Rough figures, taken from calculations and perturbed at random.

Property: vacancy formation energy; system: the Zr–vacancy pair moving on the Ag sublattice in fcc metallic silver (Fm-3m); approximate DFT-r2SCAN value: about 0.9 eV.
With exchange and correlation described by approximate DFT-HSE06, the complex binding energy (> 0 is attractive) for neutral defects for the (C_N–F_i) defect complex in wurtzite gallium mononitride (remark: C_N–F_i can rearrange into a lower defect; F_i can rearrange into a lower defect) is about 1.70 eV.
Checked the approximate dielectric-dependent hybrid + spin-orbit coupling ΔEc (La0.5Bi0.5ScO3 relative to PbSnO3) for PbSnO3/La0.5Bi0.5ScO3 on La0.5Bi0.5ScO3(001) (remark: this method failed a lab check: barrier for electrons) and got about 0.80 eV.
System: Zn0.125Mg0.875S0.3125Se0.6875/Hg0.125Zn0.6875Cd0.1875Se, strained to InP (001); functional: approximate HSE06 + spin-orbit coupling; ΔEv (Zn0.125Mg0.875S0.3125Se0.6875 relative to Hg0.125Zn0.6875Cd0.1875Se): -1.1 eV.
Within the approximate DFT-r2SCAN approximation, the ΔE (substituting for Ga in GaAs atomic layer 2, relative to the main interface site) for the B-on-Al or B-on-Ga substitutional defect at the interface of Al0.5Ga0.5As on (001) GaAs (2D concentration of 1.56×10¹⁴ atoms per cm²) takes the value about 0.0 eV.
Q: What is the approximate DFT-HSE06 complex binding energy (> 0 is attractive) for (C_Si-Cl_i)• formed from C_Si× + Cl_i• for the (C_Si–Cl_i) defect complex in diamond cubic elemental silicon (Fd-3m)? A: about 0.32 eV.
With exchange and correlation described by approximate r2SCAN (Ansatz, relaxing), the segregation energy normalized by the number of defects for a Σ3(112) grain boundary in Cu with Si in hole 1 is 0.2 eV.
Approximate DFT-r2SCAN upper bound on the 3D migration barrier for the Ti–vacancy pair moving on the Sn sublattice in rutile tin(IV) oxide (P4_2/mnm, q=-4): 3.5 eV.
The approximate DFT-r2SCAN prediction for the upper bound on the 3D migration barrier of the Au–vacancy pair moving on the Ni sublattice in orthorhombic nickel monosilicide (Pnma) is 2.9 eV.
Here the ΔEc (PdS2 relative to InSe) for a bilayer with PdS2 on top of InSe is given by approximate r2SCAN+rVV10 with HSE06 band edges as 0.29 eV.
The complex binding energy (> 0 is attractive) for (As_Te-Cl_Te)× formed from As_Te′ + Cl_Te• for the (As_Te–Cl_Te) defect complex in sphalerite-type cadmium(II) telluride, according to approximate DFT-r2SCAN, is 0.56 eV.
Next is the F–vacancy pair moving on the O sublattice in rutile titanium(IV) oxide (P4_2/mnm, q=+3) (remark: The guest and the vacancy have formal charges of one sign, so they may repel, and be kept together only by the definition), where approximate DFT-HSE06 puts the highest saddle-point energy for solute jumps at 1.4 eV.
The approximate r2SCAN (VASP, relaxed) number for the ΔΦBn of S in a void of the film (site 2, with 1 Ti and 4 Si as neighbours) at a contact of amorphous Ti0.50Si0.50 on Si, sample 1 is about 0.07 eV.
Entry for Se_Ge or Se_Si at the Si0.5Ge0.5/Si(110) interface (2D concentration of 0.6×10¹⁴ atoms per cm²) (remark: the alloy is an ordered stand-in): approximate DFT-r2SCAN segregation energy from bulk Si = -0.01 eV.
For the p-type Schottky barrier height of Yb3Ge5 on AlGaAs2(001) (remark: this method failed a lab check: a barrier's change between two contacts on one III–V crystal; this method failed a lab check: a barrier's change between two nitrides or other such compounds on Si or Ge), approximate r2SCAN with HSE06 band edges yields about 1.46 eV.
Next is Cu_i in monoclinic hafnium(IV) oxide (P2_1/c), where approximate DFT-HSE06 puts the charge-state transition level (2+/1+) under the CBM at 3.36 eV.
Approximate PBE0 puts the charge-state transition level (1+/0) referenced to the VBM for the (Y_Hf–H_i) defect complex in ordered Hf0.5Zr0.5O2 (Pc, long-range-ordered alloy) at 1.06 eV.
